# Predictions of a model fitted to DFT for possibly hypothetical materials (not first-principles results)

Calculations on Zr6FeAl2 on Si(111) with ML-r2SCAN with HSE06 band edges (remark: this method failed a lab check) yield an Ec − EF at the interface of 0.29 eV.

Calculations on BaPbS2 (P21/c) with ML-HSE06 yield an estimated electronic band gap of 2.35 eV.

Calculations on the (100) facet of InN (indium nitride) (P4_2/mnm) with ML-r2SCAN yield an ionization potential (IP) of 5.27 eV.

With ML-HSE06, we obtain for HfTl2I2Cl4 (C2/m) an estimated electronic band gap of 3.75 eV.

Calculations on a neutral vacant Te site in TlHg5Rb9Te5 (P4_2/m) (in the tellurium-rich limit) with ML-r2SCAN+rVV10 yield an E_form of 3.19 eV.

Calculations on amorphous Si93Hf7 oxide with ML-r2SCAN (remark: a learned potential made the glass) yield a static dielectric constant of 4.23.

With ML-DD-r2SCANH with spin-orbit coupling, we obtain for GaHoBr6 (C2/c) (remark: 4f levels left out) an estimated electronic band gap of 5.71 eV.

With ML-r2SCAN+rVV10, we obtain for Er2O6S (I4_1/acd) a ΔEf of -3.03 eV atom⁻¹.

Calculations on a (20-1)-oriented GdYPHf3N3 surface (C2/m) with ML-r2SCAN yield a work function of 3.34 eV.

With ML-r2SCAN, we obtain for rock-salt neodymium monosulfide (remark: without LO-TO splitting) a highest Γ-point phonon frequency of 262 cm⁻¹.

Calculations on glassy (SiO2)0.87(Al2O3)0.09(Sc2O3)0.04 with an ML model of a learned potential yield a dens. of 2.32 g cm⁻³.

Calculations on cubic SrSe(100)/monoclinic HfZrO4(001) [ferroelectric hafnia (100)] with ML-r2SCAN+rVV10 with HSE06 band edges yield a hole barrier from the film into the substrate of 2.69 eV.